A fitted model's guesses for materials that may not exist (not calculations).

When ErCoC<sub>2</sub> in Amm2 is calculated with ML-DFT-r2SCAN, the imaginary dielectric function ε<sub>2</sub> (interband only) at 2 eV is 10.

When LiMgSnC in P6<sub>3</sub>mc is calculated with ML-DFT-r2SCAN, the imaginary dielectric function ε<sub>2</sub> (interband only) at 2 eV is 8.

When ZrNb2Si8Ru11 in P-4m2 is calculated with ML-DFT-r2SCAN, the imaginary dielectric function ε<sub>2</sub> (interband only) at 2 eV is 21.

When Ti<sub>10</sub>B<sub>10</sub>Ru<sub>3</sub>W<sub>2</sub> in Cmcm is calculated with ML-DFT-r2SCAN, the imaginary dielectric function ε<sub>2</sub> (interband only) at 2 eV is 26.

We ran ML-DFT-r2SCAN on Y<sub>5</sub>PdS<sub>4</sub> in C2/m and found that its imaginary dielectric function ε<sub>2</sub> (interband only) at 2 eV is 7.

We ran ML-DFT-r2SCAN on Ta4Nb3Pt in P4/mmm and found that its imaginary dielectric function ε<sub>2</sub> (interband only) at 2 eV is 22.

When Hf<sub>4</sub>Pt<sub>3</sub>S<sub>8</sub> in P4/mmm is calculated with ML-DFT-r2SCAN, the imaginary dielectric function ε<sub>2</sub> (interband only) at 2 eV is 8.

We ran ML-DFT-r2SCAN on HfTi<sub>2</sub>Zn in P6<sub>3</sub>/mmc and found that its imaginary dielectric function ε<sub>2</sub> (interband only) at 2 eV is 22.

We ran ML-r²SCAN+rVV10 on GeAsTe<sub>3</sub> in P2<sub>1</sub>/m and found that its imaginary dielectric function ε<sub>2</sub> (interband only) at 2 eV is 32.

When Nb6V4Mo8Pd3 in Imm2 is calculated with ML-DFT-r2SCAN, the imaginary dielectric function ε<sub>2</sub> (interband only) at 2 eV is 32.

When NbCS in P-6m2 is calculated with ML-r²SCAN+rVV10, the imaginary dielectric function ε<sub>2</sub> (interband only) at 2 eV is 8.

We ran ML-DFT-r2SCAN on Ta4V3Pd in P4/mmm and found that its imaginary dielectric function ε<sub>2</sub> (interband only) at 2 eV is 22.

We ran ML-DFT-r2SCAN on KLiThZrO<sub>4</sub> in P4mm and found that its imaginary dielectric function ε<sub>2</sub> (interband only) at 2 eV is 1.8.

When La<sub>5</sub>CuZn<sub>2</sub> in Pbam is calculated with ML-DFT-r2SCAN, the imaginary dielectric function ε<sub>2</sub> (interband only) at 2 eV is 20.

When Ca<sub>2</sub>PdAl<sub>3</sub> in R-3m is calculated with ML-DFT-r2SCAN, the imaginary dielectric function ε<sub>2</sub> (interband only) at 2 eV is 12.

We ran ML-DFT-r2SCAN on Ni<sub>2</sub>AlZn in I4/mmm and found that its imaginary dielectric function ε<sub>2</sub> (interband only) at 2 eV is 9.

We ran ML-DFT-r2SCAN on YAgNi in I4mm and found that its imaginary dielectric function ε<sub>2</sub> (interband only) at 2 eV is 15.

We ran ML-DFT-r2SCAN on ScZrCoIr in Cmm2 and found that its imaginary dielectric function ε<sub>2</sub> (interband only) at 2 eV is 19.

We ran ML-DFT-r2SCAN on NbAl<sub>8</sub>Co<sub>10</sub>Sn in Fmmm and found that its imaginary dielectric function ε<sub>2</sub> (interband only) at 2 eV is 18.

We ran ML-DFT-r2SCAN on Ca<sub>3</sub>Ir<sub>7</sub>Cu<sub>2</sub> in R-3m and found that its imaginary dielectric function ε<sub>2</sub> (interband only) at 2 eV is 29.

We ran ML-DFT-r2SCAN on Sc5CrRu6 in Immm and found that its imaginary dielectric function ε<sub>2</sub> (interband only) at 2 eV is 19.

We ran ML-DFT-r2SCAN on Ba3PdP4 in Immm and found that its imaginary dielectric function ε<sub>2</sub> (interband only) at 2 eV is 7.

We ran ML-DFT-r2SCAN on HoFe3Rh3C2 in P-43m and found that its imaginary dielectric function ε<sub>2</sub> (interband only) at 2 eV is 24.

When YPd<sub>2</sub>In<sub>2</sub> in P4/nmm is calculated with ML-DFT-r2SCAN, the imaginary dielectric function ε<sub>2</sub> (interband only) at 2 eV is 10.

When Au<sub>6</sub>CoRh<sub>2</sub>Pd in R3 is calculated with ML-DFT-r2SCAN, the imaginary dielectric function ε<sub>2</sub> (interband only) at 2 eV is 21.

When MnPd<sub>5</sub>In in P4/mmm is calculated with ML-DFT-r2SCAN, the imaginary dielectric function ε<sub>2</sub> (interband only) at 2 eV is 22.

We ran ML-DFT-r2SCAN on Ti3Ru5P4 in Pm and found that its imaginary dielectric function ε<sub>2</sub> (interband only) at 2 eV is 30.

We ran ML-DFT-r2SCAN on Zr13Al3CuSn3Ru6 in P3m1 and found that its imaginary dielectric function ε<sub>2</sub> (interband only) at 2 eV is 22.

We ran ML-DFT-r2SCAN on MgCr<sub>2</sub>P<sub>3</sub> in P-3m1 and found that its imaginary dielectric function ε<sub>2</sub> (interband only) at 2 eV is 15.

We ran ML-DFT-r2SCAN on La<sub>5</sub>Cu<sub>2</sub>Rh<sub>5</sub> in C2/m and found that its imaginary dielectric function ε<sub>2</sub> (interband only) at 2 eV is 23.

We ran ML-DFT-r2SCAN on Ir<sub>3</sub>In<sub>7</sub> in Im-3m and found that its imaginary dielectric function ε<sub>2</sub> (interband only) at 2 eV is 8.

We ran ML-DFT-r2SCAN on Hf2AgAu in Pmma and found that its imaginary dielectric function ε<sub>2</sub> (interband only) at 2 eV is 21.